chalcopyrite BeGeAs₂, aluminum substituting for beryllium (AlBe) | ML-r2SCAN with HSE06 band edges (remark: further charges may be stable) | (0/−) defect level above the top of the valence band 1.52 eV
Bi2Te2S (R-3m), Pb on Bi's site | ML-r2SCAN+rVV10 with HSE06 band edges (remark: further charges may be stable) | (0/−) defect level above the top of the valence band 0.00 eV
K₃Al₂As₃ (P2₁/m, #11), silicon substituting for aluminum (SiAl) | ML-DD-RSH-CAM (remark: further charges may be stable) | (0/−) defect level above the top of the valence band 2.00 eV
ordered InAs₀.₇₅P₀.₂₅ (P-43m, #215), magnesium substituting for indium (MgIn) | ML-r2SCAN+rVV10 with HSE06 band edges (remark: further charges may be stable) | (0/−) defect level above the top of the valence band 0.03 eV
trigonal potassium hexafluorogermanate, aluminum substituting for germanium (AlGe) | ML-DD-RSH-CAM (remark: further charges may be stable) | (0/−) defect level above the top of the valence band 4.94 eV
La₉Sc₅Sb₂O₂₆ (P-4m2, #115), lanthanum vacancy (VLa) | ML-hybrid DFT (HSE06) (remark: further charges may be stable) | (0/−) defect level above the top of the valence band 1.15 eV
palladium thiophosphate (P-3m1), Ho substitutional on Pd | ML-r2SCAN+rVV10 with HSE06 band edges (remark: further charges may be stable; 4f levels left out) | (0/−) defect level above the top of the valence band 2.21 eV
Ga₅P₃Se₃ (Pmm2, #25), phosphorus-on-selenium antisite defect (PSe) | ML-r2SCAN with HSE06 band edges (remark: further charges may be stable) | (0/−) defect level above the top of the valence band 0.38 eV
Al₄Ge₃O₁₂ (Pmn2₁, #31), aluminum-on-germanium antisite defect (AlGe) | ML-r2SCAN with HSE06 band edges (remark: further charges may be stable) | (0/−) defect level above the top of the valence band 1.55 eV
AgBTe₂ (I-42d, #122), tellurium-on-boron antisite defect (TeB) | ML-r2SCAN+rVV10 with HSE06 band edges (remark: further charges may be stable) | (0/−) defect level above the top of the valence band 0.67 eV
titanite-type CaAlTaO₅, manganese substituting for tantalum (MnTa) | ML-r2SCAN with HSE06 band edges (remark: further charges may be stable) | (0/−) defect level above the top of the valence band 1.20 eV
Mg3BN3 (P4/mmm), Ni on Mg's site | ML-DD-RSH-CAM (remark: further charges may be stable) | (0/−) defect level above the top of the valence band 1.81 eV